ML-hybrid DFT (HSE06) predicts that Bi3CdTe4 (space group P1) has a predicted band gap of 0.00 eV.

ML-hybrid DFT (HSE06) gives Bi2Sn2S5 (space group No. 62) a predicted band gap of 1.29 eV.

ML-hybrid DFT (HSE06) predicts that Sr2Sn14Sb4As4S7 (space group P2/m) has a predicted band gap of 0.15 eV.

ML-hybrid DFT (HSE06) predicts that AlP2Se6 (space group No. 146) has a predicted band gap of 0.00 eV.